Estimated by a model fitted to DFT

| Compound | Theory | Remark | Work of separation W_sep [J m-2] |
|---|---|---|---|
| Sr (001)/Li₃PO₄ (010) interface | ML-estimated r2SCAN+rVV10 | this method failed a lab check: a work of adhesion's change between two substrates | 0.4 |